Surrogate-model predictions

The O_C-Ti_C complex in 4H-SiC [P6_3mc, #186] was studied in estimated HSE06, where its pairing energy for (O_C-Ti_C)^{0} from O_C^{0} + Ti_C^{0} (isolated defects minus complex) equals 1.31 eV.
The Si_Hf-Na_i complex in HfSiO4 [I4_1/amd, #141] was studied in ML-predicted HSE06, where its pairing energy for (Si_Hf-Na_i)^{2-} from Si_Hf^{2-} + Na_i^{0} (isolated defects minus complex) equals 2.11 eV.
The Na_B-H_i complex in h-BN was studied in ML-estimated HSE06, where its pairing energy for neutral pair from neutral constituents (isolated defects minus complex) equals 5.48 eV.
The Ag_Ga-C_N complex in α-GaN was studied in ML-HSE06, where its pairing energy for (Ag_Ga-C_N)^{2+} from Ag_Ga^{+} + C_N^{+} (isolated defects minus complex) equals 3.32 eV.
Within ML-estimated HSE06, Si on O's site next to Zr on Si's site in alpha-quartz SiO2 [P3221] is found to have a pairing energy for (Si_O-Zr_Si)^{0} from Si_O^{0} + Zr_Si^{0} (isolated defects minus complex) of 0.41 eV.
Within surrogate HSE06, the Sb_Al-K_i complex in wurtzite AlN is found to have a pairing energy for (Sb_Al-K_i)^{-} from Sb_Al^{2-} + K_i^{+} (isolated defects minus complex) of 1.89 eV.
Within ML-predicted HSE06, the Li_Al-H_i complex in α-Al2O3 is found to have a pairing energy for (Li_Al-H_i)^{2+} from Li_Al^{+} + H_i^{+} (isolated defects minus complex) of 0.62 eV.
Within surrogate HSE06, the Ge_Ga-N_As complex in zinc-blende GaAs is found to have a pairing energy for (Ge_Ga-N_As)^{0} from Ge_Ga^{+} + N_As^{0} + e⁻ (isolated defects minus complex) of 0.06 eV.
The C_Si-Ca_Si complex in beta-Si3N4 was studied in ML-HSE06, where its pairing energy for (C_Si-Ca_Si)^{+} from C_Si^{+} + Ca_Si^{0} (isolated defects minus complex) equals 2 eV.
Within ML-predicted HSE06, In on Ca's site next to Si on Ca's site in CaF2 [Fm-3m] is found to have a pairing energy for Fermi level at the conduction band minimum (isolated defects minus complex) of 0.6 eV.
N on O's site next to interstitial O in monoclinic ZrO2 [P21/c] was studied in ML-predicted HSE06, where its pairing energy for neutral pair from neutral constituents (isolated defects minus complex) equals 1.33 eV.
Ag on Si's site next to interstitial Cu in diamond cubic Si [Fd-3m] was studied in surrogate HSE06, where its pairing energy for neutral pair from neutral constituents (isolated defects minus complex) equals 1.23 eV.
The Ga_Zn-Na_i complex in indium gallium zinc oxide InGaZnO4 [P2/m, #10] (long-range-ordered alloy) was studied in ML-predicted HSE06, where its pairing energy for neutral pair from neutral constituents (isolated defects minus complex) equals -0.49 eV.